ML estimates for known or invented materials (not simulated directly)

ML-r2SCAN predicts that hexagonal HfRu3 (space group P6_3/mmc) has a first-moment Debye temperature of 290 K. ML-r²SCAN+rVV10 gives Cs2AgGe3Sb (space group P213) a first-moment Debye temperature of 197 K. ML-r2SCAN predicts that rhombohedral B6P (space group R-3m) has a first-moment Debye temperature of 1313 K. ML-r2SCAN gives monoclinic BaCaMnN2 (space group C2/m) a first-moment Debye temperature of 503 K.